Machine-learning estimates, not calculations

We ran ML-predicted r²SCAN+rVV10 on P4/nmm Ta₂Se (001) on a Pm3̄m CuAu₃ (110) substrate and found that its W_sep is 0.95 J/m². We ran ML-predicted r²SCAN+rVV10 on I4/mmm Ca₄Bi₂O (001) on a P3̄m1 SnSe₂ (0001) substrate and found that its W_sep is 0.78 J/m². When Fm3̄m LaMg₃ (110) on a Pca2₁ ZrO₂ (110) substrate is calculated with ML-predicted r²SCAN+rVV10 (remark: this method failed a lab check: work of separation), the W_sep is 1.92 J/m². We ran ML-predicted r²SCAN+rVV10 on Pm3̄m CoGa (110) on an I4/mcm CuAl₂ (101) substrate and found that its W_sep is 3.1 J/m².